Surrogate-model predictions

We ran surrogate hybrid DFT (HSE06) on Sc on Si's site next to interstitial Mn in diamond cubic Si (space group Fd-3m) and found that its binding energy E$_{b}$ (energy cost of separating the pair) for p-type limit, E$_{F}$ = E$_{v}$ is 1.17 eV.

We ran estimated hybrid DFT (HSE06) on $\mathrm{V_{C}}$–$\mathrm{Mn_{i}}$ in 3C-carborundum (space group F$\bar{4}$3m) and found that its binding energy E$_{b}$ (energy cost of separating the pair) for neutral pair from neutral constituents is 2.73 eV.

We ran estimated hybrid DFT (HSE06) on $\mathrm{In_{Si}}$–$\mathrm{Zn_{Hf}}$ in zircon-type hafnium(IV) silicate and found that its binding energy E$_{b}$ (energy cost of separating the pair) for $\mathrm{In_{Si}}$[0] + $\mathrm{Zn_{Hf}}$[0] ⇌ ($\mathrm{In_{Si}}$-$\mathrm{Zn_{Hf}}$)[0] is 1.14 eV.

We ran ML-hybrid DFT (HSE06) on $\mathrm{Mg_{Al}}$–$\mathrm{Li_{i}}$ in sapphire (aluminum(III) oxide) and found that its binding energy E$_{b}$ (energy cost of separating the pair) for $\mathrm{Mg_{Al}}$[-] + $\mathrm{Li_{i}}$[-] ⇌ ($\mathrm{Mg_{Al}}$-$\mathrm{Li_{i}}$)[2-] is -0.08 eV.